Formula; Symmetry; Theory; Optical permittivity ε_opt
B8 Ca1 O16 Sr3; P-1, #2; ML-r2SCAN; 2.65